ML-DFT-r2SCAN gives MnFe14Al (space group Cmmm) an E_coh per atom of 4.51 eV per atom.

ML-DFT-r2SCAN gives Mg2Nb2O7 (space group Fd-3m) an E_coh per atom of 6.11 eV per atom.